Estimated by a model fitted to DFT

bcc Na(110)/hexagonal K₃Sb(0001) interface by ML-estimated r²SCAN+rVV10 (remark: this method failed a lab check: work of separation) => interfacial work of separation 0.26 J/m²
R-3m Ti5Al2C3(0001) on I4/mmm MoSi2(001) by ML-estimated r²SCAN+rVV10 => interfacial work of separation 4.39 J/m²